Estimates, from a fitted model

Columns: ML-estimated elastic constant C12 [GPa]; ML-estimated bulk modulus B [GPa]; ML-estimated melting point T_m [K]; ML-estimated thermal conductivity [W/(m K)]
Ti0.74Ni1.26 is 150, 170, 1500, 11.5
PbMg0.1Nb0.9O3 is 72, 100, 1400, 1.29
Fe3.57Ni0.43 is 130, 150, 1600, 56
CeTi is 28, 45, 1200, 10.5
TeO (P63/mmc) is 28, 36, 900, 4.29
YbP3Se5S4 is 10, 17, 790, 1.42
Dy6SiMo6O23 is 110, 170, 1900, 3.16
CoLaOSb is 63, 90, 1700, 6.5
ZnGa3Rh3 is 120, 160, 1400, 31.0
TbMn4In8 is 34, 69, 1100, 11.1
PtCAg2O (P42/m) is 80, 100, 1100, 1.54
Mg0.2Sc0.8AlCu2 is 79, 110, 1400, 35.1
LaFe4I8 is 13, 18, 870, 0.71
NdP4Au is 56, 90, 1400, 2.72
MgCoSn3S8 is 37, 54, 1200, 1.46
CrSnNi is 79, 110, 1300, 6.1
V0.71Cr0.29 is 140, 180, 2000, 37.0
Cs6Ag3Bi3PdF20 is 35, 45, 950, 0.55
Mo3As5.1S1.9 is 80, 140, 1500, 6.2
CrNb4 is 140, 180, 2200, 31.4
Er0.98Tm0.02 is 29, 45, 1700, 9.7
LuPt2B2Si is 140, 210, 1900, 12.4
BAuBr6 is 10, 10, 380, 0.81
Ir4N is 240, 350, 2100, 32.6
Si0.98Mg0.02 is 60, 90, 1500, 45.3
Rh2CrSe is 120, 170, 1500, 8.3
LiClO3 (P213) is 16, 28, 500, 1.64
Ni0.94Yb0.06 (Fm-3m) is 130, 180, 1700, 57
Pd0.9977Ni0.0023 is 170, 190, 1800, 71
Pt2MnB is 170, 210, 1500, 18.1
Fe0.59Al0.41 is 100, 130, 1500, 16.0
PdC is 160, 170, 1400, 26.4